{"formula": "Mg2NbN3", "sg": "Cmc2_1", "xc": "ML-HSE06", "predicted band gap [eV]": 3.86}
{"formula": "Pt3TiO5", "sg": "P2/m", "xc": "ML-HSE06", "predicted band gap [eV]": 0.00}
{"formula": "PbCdSe2", "sg": "Fd-3m", "xc": "ML-DD-r2SCANH with spin-orbit coupling", "predicted band gap [eV]": 0.85}
{"formula": "Li2CaCe6P10O39", "sg": "P2_1", "xc": "ML-HSE06", "predicted band gap [eV]": 2.92}
{"formula": "Ra8HfZr7O24", "sg": "I4/mmm", "xc": "ML-HSE06", "predicted band gap [eV]": 4.72}
{"formula": "SrAgP", "sg": "P-62m", "xc": "ML-HSE06", "predicted band gap [eV]": 0.19}
{"formula": "Sr2UNpS6", "sg": "P2_1/c", "xc": "ML-HSE06", "predicted band gap [eV]": 1.54}
{"formula": "Ag3(AsF6)Cl2", "sg": "C2/m", "xc": "ML-HSE06", "predicted band gap [eV]": 3.28}